{"formula": "Pd7Ge", "sg": "Fm-3m", "xc": "ML-r2SCAN meta-GGA", "states at the Fermi level [per eV per atom]": 1.22}
{"formula": "ordered Ti0.5Hf0.5Pt3", "sg": "P4/mmm", "xc": "ML-r2SCAN meta-GGA", "states at the Fermi level [per eV per atom]": 0.123}
{"formula": "Al2Co12Mg5", "sg": "C2/m", "xc": "ML-r2SCAN meta-GGA", "states at the Fermi level [per eV per atom]": 0.557}
{"formula": "CaYSc", "sg": "Amm2", "xc": "ML-r2SCAN meta-GGA", "states at the Fermi level [per eV per atom]": 0.87}
{"formula": "Sr5Si3F", "sg": "I4/mcm", "xc": "ML-r2SCAN meta-GGA", "states at the Fermi level [per eV per atom]": 0.460}
{"formula": "Co8Sc3YLa8", "sg": "P6_3mc", "xc": "ML-r2SCAN meta-GGA", "states at the Fermi level [per eV per atom]": 0.685}
{"formula": "Cu6Zn2Mg", "sg": "C2/m", "xc": "ML-r2SCAN meta-GGA", "states at the Fermi level [per eV per atom]": 0.271}
{"formula": "MoCrRh6", "sg": "P-6m2", "xc": "ML-r2SCAN meta-GGA", "states at the Fermi level [per eV per atom]": 0.89}
{"formula": "TcK3Cl8", "sg": "C222", "xc": "ML-r2SCAN+rVV10", "states at the Fermi level [per eV per atom]": 0.391}
{"formula": "ZrPtAl", "sg": "Imma", "xc": "ML-r2SCAN meta-GGA", "states at the Fermi level [per eV per atom]": 0.605}
{"formula": "Fe4ScZrB4", "sg": "P4/mmm", "xc": "ML-r2SCAN meta-GGA", "states at the Fermi level [per eV per atom]": 0.353}
{"formula": "FeMoPOs", "sg": "P6mm", "xc": "ML-r2SCAN meta-GGA", "states at the Fermi level [per eV per atom]": 0.576}
{"formula": "In6GaRh5", "sg": "Cmmm", "xc": "ML-r2SCAN meta-GGA", "states at the Fermi level [per eV per atom]": 0.395}
{"formula": "ordered Ba0.5Sr2Ca1.5Sn3Hg", "sg": "Pmm2", "xc": "ML-r2SCAN meta-GGA", "states at the Fermi level [per eV per atom]": 0.273}
{"formula": "Ru2AgPb", "sg": "Cmme", "xc": "ML-r2SCAN meta-GGA", "states at the Fermi level [per eV per atom]": 0.538}
{"formula": "PbCoZn2Zr2HfLa", "sg": "C2", "xc": "ML-r2SCAN meta-GGA", "states at the Fermi level [per eV per atom]": 0.561}
{"formula": "Ru4Ga2TlZr2Na", "sg": "P2/m", "xc": "ML-r2SCAN meta-GGA", "states at the Fermi level [per eV per atom]": 0.403}
{"formula": "SrCaGa4Cu8", "sg": "P42/mnm", "xc": "ML-r2SCAN meta-GGA", "states at the Fermi level [per eV per atom]": 0.376}
{"formula": "Ag6ZnSn", "sg": "P4/mmm", "xc": "ML-r2SCAN meta-GGA", "states at the Fermi level [per eV per atom]": 0.289}
{"formula": "Pt9Al2V", "sg": "P4/mmm", "xc": "ML-r2SCAN meta-GGA", "states at the Fermi level [per eV per atom]": 0.608}
{"formula": "Mg2La5NTe", "sg": "P4/mmm", "xc": "ML-r2SCAN+rVV10", "states at the Fermi level [per eV per atom]": 0.77}
{"formula": "MnFeCoPt", "sg": "Pmmm", "xc": "ML-r2SCAN meta-GGA", "states at the Fermi level [per eV per atom]": 0.426}
{"formula": "ordered Ba0.5Sr0.25Ca0.25Si2Pd2", "sg": "Cmmm", "xc": "ML-r2SCAN meta-GGA", "states at the Fermi level [per eV per atom]": 0.387}
{"formula": "MnCo2ZnTi", "sg": "P4/mmm", "xc": "ML-r2SCAN meta-GGA", "states at the Fermi level [per eV per atom]": 0.539}